These calculated values have been blurred a little, so none is exact

## alpha-aluminium oxide, Hf_Al-Va_Al complex
approximate HSE06 results
remark: v_Al can rearrange into a lower defect
pair binding energy (Hf_Al^{+1} + Va_Al^{-3} -> (Hf_Al-Va_Al)^{-2}, isolated defects minus complex): 1.82 eV

## diamond-cubic germanium (Fd-3m), Bi_Ge-Ga_Ge complex
approximate HSE06 results
pair binding energy (Bi_Ge^{+1} + Ga_Ge^{-1} -> (Bi_Ge-Ga_Ge)^{0}, isolated defects minus complex): 0.82 eV

## beta-trisilicon tetranitride (P63/m), C_N-Si_N complex
approximate HSE06 results
pair binding energy (C_N^{-1} + Si_N^{+1} -> (C_N-Si_N)^{0}, isolated defects minus complex): 2.34 eV

## monoclinic HfO2 (P21/c), Ca on Hf's site next to F on O's site
approximate HSE06 results
remark: the host may rearrange around Ca_Hf(0)
pair binding energy (neutral pair from neutral constituents, isolated defects minus complex): 4.27 eV

## alpha-quartz silicon dioxide, C_Si-P_Si complex
approximate HSE06 results
pair binding energy (C_Si^{0} + P_Si^{+1} -> (C_Si-P_Si)^{+1}, isolated defects minus complex): 0.52 eV

## m-zirconium oxide, Ti_Zr-O_i complex
approximate HSE06 results
pair binding energy (neutral pair from neutral constituents, isolated defects minus complex): 0.15 eV

## 4H-SiC (P63mc), B on Si's site next to Mg on Si's site
approximate HSE06 results
remark: B_Si–Mg_Si can rearrange into a lower defect
pair binding energy (B_Si^{0} + Mg_Si^{+1} -> (B_Si-Mg_Si)^{+1}, isolated defects minus complex): 0.75 eV

## zinc-blende boron monoarsenide, Si_B-Va_B complex
approximate HSE06 results
pair binding energy (Si_B^{+1} + Va_B^{-2} -> (Si_B-Va_B)^{-1}, isolated defects minus complex): 1.66 eV

## rutile GeO2 (P42/mnm), Al on Ge's site next to N on O's site
approximate HSE06 results
remark: Al_Ge–N_O(+3) has rearranged away from the named sites; the host may rearrange around N_O(+4)
pair binding energy (Al_Ge^{-1} + N_O^{+4} -> (Al_Ge-N_O)^{+3}, isolated defects minus complex): 2.6 eV

## wurtzite gallium(III) nitride (P63mc), In_Ga-Be_i complex
approximate HSE06 results
pair binding energy (In_Ga^{0} + Be_i^{+2} -> (In_Ga-Be_i)^{+2}, isolated defects minus complex): 0.17 eV

## A-type lanthanum(III) oxide, Ge_La-Ge_La complex
approximate HSE06 results
remark: some electrons of Ge_La–Ge_La(-4) may be the host's own; Ge_La–Ge_La(-4) may not be converged; the host may rearrange around Ge_La–Ge_La(-4)
pair binding energy (Ge_La^{-3} + Ge_La^{-1} -> (Ge_La-Ge_La)^{-4}, isolated defects minus complex): -0.06 eV

## bixbyite indium sesquioxide (Ia-3), N_O-Zr_In complex
approximate HSE06 results
pair binding energy (N_O^{-1} + Zr_In^{+1} -> (N_O-Zr_In)^{0}, isolated defects minus complex): 0.28 eV

## cassiterite (stannic oxide), N_O-N_O complex
approximate HSE06 results
pair binding energy (neutral pair from neutral constituents, isolated defects minus complex): -0.11 eV

## ordered Hf0.5Zr0.5O2 (Pc), C_O-Va_O complex, chemically ordered alloy
approximate HSE06 results
pair binding energy (neutral pair from neutral constituents, isolated defects minus complex): 3.31 eV

## cubic scandium(III) oxide (Ia-3), N_O-Zr_Sc complex
approximate HSE06 results
pair binding energy (N_O^{-1} + Zr_Sc^{+1} -> (N_O-Zr_Sc)^{0}, isolated defects minus complex): 0.4 eV

## zinc-blende gallium(III) phosphide, O_P-Va_P complex
approximate HSE06 results
remark: O_P–v_P(-2) can rearrange into a lower defect; O_P–v_P can rearrange into a lower defect; v_P can rearrange into a lower defect
pair binding energy (O_P^{-1} + Va_P^{-1} -> (O_P-Va_P)^{-2}, isolated defects minus complex): 0.49 eV

## zinc-blende gallium(III) arsenide (F-43m), As_Ga-Zn_Ga complex
approximate HSE06 results
pair binding energy (As_Ga^{+2} + Zn_Ga^{-1} -> (As_Ga-Zn_Ga)^{+1}, isolated defects minus complex): 0.58 eV

## β-gallia (C2/m), In_Ga-Li_i complex
approximate HSE06 results
pair binding energy (Fermi energy at the conduction band edge, isolated defects minus complex): 0.17 eV

## diamond cubic Si (Fd-3m), Sb on Si's site next to interstitial Ni
approximate HSE06 results
pair binding energy (Fermi energy at the valence band edge, isolated defects minus complex): -0.07 eV

## diamond (carbon), B_C-Mg_C complex
approximate HSE06 results
pair binding energy (B_C^{-1} + Mg_C^{+1} -> (B_C-Mg_C)^{0}, isolated defects minus complex): 1.63 eV

## tetragonal strontium titanium oxide, H_i-H_i complex
approximate HSE06 results
remark: sensitive to the host's soft mode; the perfect host can distort, which the reference lacks
pair binding energy (neutral pair from neutral constituents, isolated defects minus complex): 0.2 eV

## rock-salt magnesia, Li_Mg-Na_Mg complex
approximate HSE06 results
pair binding energy (Li_Mg^{-1} + Na_Mg^{-1} -> (Li_Mg-Na_Mg)^{-2}, isolated defects minus complex): -0.7 eV

## wurtzite aluminium nitride, O_N-Zr_Al complex
approximate HSE06 results
pair binding energy (O_N^{+1} + Zr_Al^{+1} -> (O_N-Zr_Al)^{+2}, isolated defects minus complex): -0.85 eV

## cubic Y2O3 (Ia-3), Al on Y's site next to interstitial O
approximate HSE06 results
pair binding energy (Fermi energy at the conduction band edge, isolated defects minus complex): -0.49 eV

## anatase titania (I41/amd), Al_Ti-F_O complex
approximate HSE06 results
pair binding energy (Al_Ti^{-1} + F_O^{+1} -> (Al_Ti-F_O)^{0}, isolated defects minus complex): 0.15 eV